Approximate values from a learned model

At the ML-r²SCAN level, CeH12K2N6 (P212121, No. 19) shows an electron effective mass mn* (density of states) of 32 m₀.